Properties predicted by machine learning for known or invented materials (not calculations).

Q: What does ML-r²SCAN+rVV10 give for a-La0.5Sc0.4Hf0.1O1.55 (remark: a learned potential made the glass)?
A: The E_form is -3.76 eV per atom.

Task: estimate the ML-r²SCAN+rVV10 result for Rh (111)/N-terminated Ta2N (−12−11) (ε-Fe2N structure) (remark: this method failed a lab check).
Answer: separation work 4.28 J/m^2